Surrogate-model predictions

## ZnTe in F-43m, Y migration by the vacancy mechanism, zinc-blende, on Zn's site, paired with a vacancy of Zn, charge -1
surrogate r2SCAN meta-GGA results
migration barrier: 1.47 eV

## C in Fd-3m, Mg migration by the vacancy mechanism, diamond-cubic, on C's site, paired with a vacancy of C, charge -2
surrogate r2SCAN meta-GGA results
migration barrier: 8.14 eV

## bixbyite yttrium sesquioxide, W interstitial migration, 4+ charge state
ML-predicted r2SCAN meta-GGA results
migration barrier: 2.14 eV

## θ-aluminum(III) oxide, Ag interstitial migration, 2+ charge state
surrogate HSE06 hybrid DFT results
migration barrier: 0.47 eV

## wolfram, V_W-mediated Mn_W diffusion
ML-estimated r2SCAN meta-GGA results
migration barrier: 1.96 eV

## AlAs in F-43m, Ge migration by the interstitial mechanism, zinc-blende, charge 0
estimated HSE06 hybrid DFT results
migration barrier: 0.97 eV

## 4H-carborundum, V_Si-mediated Nb_Si diffusion, neutral charge state
ML-estimated r2SCAN meta-GGA results
migration barrier: 5.09 eV

## HfSiO4 in I41/amd, Au migration by the interstitial mechanism, zircon-type, charge 0
ML-estimated r2SCAN meta-GGA results
migration barrier: 0.23 eV

## wurtzite beryllium monoxide, W interstitial migration, 2+ charge state
ML-predicted r2SCAN meta-GGA results
migration barrier: 2.1 eV

## monoclinic hafnium(IV) oxide, Co interstitial migration, 3+ charge state
surrogate r2SCAN meta-GGA results
migration barrier: 3.76 eV

## gallium monoarsenide, Pd interstitial migration, 1+ charge state
estimated r2SCAN meta-GGA results
migration barrier: 0.24 eV

## zircon-type ZrSiO4, Sn interstitial migration, neutral charge state
ML-estimated HSE06 hybrid DFT results
migration barrier: 0.42 eV

## magnesium monoxide, Cu interstitial migration, 2+ charge state
estimated HSE06 hybrid DFT results
migration barrier: 0.52 eV

## β-trisilicon tetranitride, He interstitial migration, 2+ charge state
estimated HSE06 hybrid DFT results
migration barrier: 0.4 eV

## cuprite red copper oxide, Sn interstitial migration, 4+ charge state
ML-r2SCAN meta-GGA results
migration barrier: 0.97 eV

## gallium(III) antimonide, C interstitial migration, 2+ charge state
ML-r2SCAN meta-GGA results
migration barrier: 0.77 eV

## zincblende zinc monosulfide, V_S-mediated N_S diffusion, neutral charge state
ML-r2SCAN meta-GGA results
migration barrier: 2.44 eV

## gallium monophosphide, V_Ga-mediated Mn_Ga diffusion, 3- charge state
ML-predicted r2SCAN meta-GGA results
migration barrier: 2.04 eV

## ordered zincblende SiGe, Al interstitial migration, 3+ charge state
ML-predicted HSE06 hybrid DFT results
migration barrier: 1.25 eV

## orthorhombic disilicon dinitride oxide, Cr interstitial migration, 3+ charge state
ML-estimated HSE06 hybrid DFT results
migration barrier: 0.72 eV

## α-quartz germanium(IV) oxide, C interstitial migration, 2- charge state
ML-r2SCAN meta-GGA results
migration barrier: 1.95 eV

## zincblende boron monoarsenide, Te interstitial migration, neutral charge state
ML-estimated r2SCAN meta-GGA results
migration barrier: 1.92 eV

## monoclinic zirconium(IV) oxide, Hf interstitial migration, 3+ charge state
surrogate r2SCAN meta-GGA results
migration barrier: 2.37 eV

## fluorite-type cobalt disilicide, V_Co-mediated H_Co diffusion
estimated r2SCAN meta-GGA results
migration barrier: 2.63 eV

## rhombohedral yttrium oxide fluoride, Ta interstitial migration, 3+ charge state
ML-HSE06 hybrid DFT results
migration barrier: 2.05 eV

## iridium, V_Ir-mediated Ag_Ir diffusion
estimated r2SCAN meta-GGA results
migration barrier: 2.5 eV

## β-gallium sesquioxide, Sb interstitial migration, 1+ charge state
ML-estimated r2SCAN meta-GGA results
migration barrier: 0.56 eV

## Ge in Fd-3m, Sb migration by the interstitial mechanism, diamond-cubic, charge 0
surrogate r2SCAN meta-GGA results
migration barrier: 0.74 eV

## α-quartz silicon(IV) oxide, Br interstitial migration, 1- charge state
ML-estimated r2SCAN meta-GGA results
migration barrier: 0.22 eV

## La2O3 in P-3m1, Te migration by the vacancy mechanism, hexagonal, on O's site, paired with a vacancy of O, charge -2
ML-r2SCAN meta-GGA results
migration barrier: 2.46 eV

## In2O3 in Ia-3, Ga migration by the interstitial mechanism, bixbyite, charge +3
ML-r2SCAN meta-GGA results
migration barrier: 1.02 eV

## TiN in Fm-3m, Pt migration by the vacancy mechanism, rock-salt, on N's site, paired with a vacancy of N
ML-r2SCAN meta-GGA results
migration barrier: 3.72 eV